Properties predicted by machine learning (not calculations).

With ML-r2SCAN+rVV10 with HSE06 band edges, we obtain for Al(111) on GaPO4(01−12) an electron Schottky barrier of 1.97 eV.
Calculations on Sb(0001) on YPO4(100) (zircon structure) with ML-r2SCAN+rVV10 with HSE06 band edges yield an electron Schottky barrier of 3.70 eV.
With ML-r2SCAN+rVV10 with HSE06 band edges, we obtain for Ni(111) on Ca-ended CaTiO3(010) (orthorhombic perovskite structure) an electron Schottky barrier of 1.08 eV.
With ML-r2SCAN+rVV10 with HSE06 band edges, we obtain for Ru(0001) on Ta3N5(011) (pseudobrookite structure) an electron Schottky barrier of 0.35 eV.
With ML-r2SCAN+rVV10 with HSE06 band edges, we obtain for Cu3Au(111) on WO3(010) an electron Schottky barrier of 0.04 eV.
Calculations on In(101) on CaCO3(10−14) with ML-r2SCAN+rVV10 with HSE06 band edges yield an electron Schottky barrier of 3.27 eV.
Calculations on Na(110) on quartz-type GeO2(0001) with ML-r2SCAN+rVV10 with HSE06 band edges yield an electron Schottky barrier of 0.14 eV.
Calculations on Os(0001) on tetragonal zirconia-type ZrO2(101) with ML-r2SCAN+rVV10 with HSE06 band edges yield an electron Schottky barrier of 2.18 eV.
Calculations on Zn(0001) on SrO-ended SrTiO3(001) (cubic perovskite structure) with ML-r2SCAN+rVV10 with HSE06 band edges yield an electron Schottky barrier of 0.80 eV.
Calculations on Tl(0001) on layered boron nitride-type BN(0001) with ML-r2SCAN+rVV10 with HSE06 band edges yield an electron Schottky barrier of 2.32 eV.
Calculations on Na(110) on NaCl(001) with ML-r2SCAN+rVV10 with HSE06 band edges yield an electron Schottky barrier of 1.28 eV.
Calculations on Rh(111) on MgTiO3(0001) with ML-r2SCAN+rVV10 with HSE06 band edges yield an electron Schottky barrier of 2.28 eV.
With ML-r2SCAN+rVV10 with HSE06 band edges, we obtain for Bi(0001) on Na2O(110) an electron Schottky barrier of 1.19 eV.
With ML-r2SCAN+rVV10 with HSE06 band edges, we obtain for Ru(0001) on Ta3N5(110) an electron Schottky barrier of 0.57 eV.
Calculations on Nb(110) on BaO-terminated BaZrO3(001) with ML-r2SCAN+rVV10 with HSE06 band edges yield an electron Schottky barrier of 0.55 eV.
Calculations on Cu(001) on BaO-terminated BaTiO3(001) with ML-r2SCAN+rVV10 with HSE06 band edges yield an electron Schottky barrier of 2.08 eV.
Calculations on Au(111) on Li2O(111) (antifluorite structure) with ML-r2SCAN+rVV10 with HSE06 band edges yield an electron Schottky barrier of 5.43 eV.
Calculations on AgMg(110) on InTaO4(010) with ML-r2SCAN+rVV10 with HSE06 band edges yield an electron Schottky barrier of 1.39 eV.
With ML-r2SCAN+rVV10 with HSE06 band edges, we obtain for W(110) on Sc2Si2O7(111) an electron Schottky barrier of 2.01 eV.
With ML-r2SCAN+rVV10 with HSE06 band edges, we obtain for Cu(001) on Hf-ended SrHfO3(010) (orthorhombic perovskite structure) an electron Schottky barrier of 2.38 eV.
With ML-r2SCAN+rVV10 with HSE06 band edges, we obtain for Ni(111) on ZnGa2O4(001) an electron Schottky barrier of 1.24 eV.
Calculations on Ag(111) on SiC(110) (zinc blende structure) with ML-r2SCAN+rVV10 with HSE06 band edges yield an electron Schottky barrier of 0.56 eV.
Calculations on Au(111) on LaInO3(010) with ML-r2SCAN+rVV10 with HSE06 band edges yield an electron Schottky barrier of 2.62 eV.
Calculations on Zn(0001) on BaO(110) with ML-r2SCAN+rVV10 with HSE06 band edges yield an electron Schottky barrier of 0.63 eV.
Calculations on CuAu(101) on YAlO3(100) with ML-r2SCAN+rVV10 with HSE06 band edges yield an electron Schottky barrier of 3.61 eV.
Calculations on Mo(110) on Mg-terminated KMgF3(001) with ML-r2SCAN+rVV10 with HSE06 band edges yield an electron Schottky barrier of 4.05 eV.
With ML-r2SCAN+rVV10 with HSE06 band edges, we obtain for Ni(111) on YAlO3(001) an electron Schottky barrier of 3.55 eV.
With ML-r2SCAN+rVV10 with HSE06 band edges, we obtain for Ru(0001) on HfSiO4(101) an electron Schottky barrier of 3.78 eV.
Calculations on Cu(111) on corundum-type Ga2O3(11−20) with ML-r2SCAN+rVV10 with HSE06 band edges yield an electron Schottky barrier of 0.82 eV.
With ML-r2SCAN+rVV10 with HSE06 band edges, we obtain for Tl(0001) on CaTiO3(001) an electron Schottky barrier of 0.26 eV.
Calculations on Sb(0001) on MgCO3(10−14) with ML-r2SCAN+rVV10 with HSE06 band edges yield an electron Schottky barrier of 2.97 eV.
With ML-r2SCAN+rVV10 with HSE06 band edges, we obtain for Sb(0001) on LaScO3(010) an electron Schottky barrier of 2.94 eV.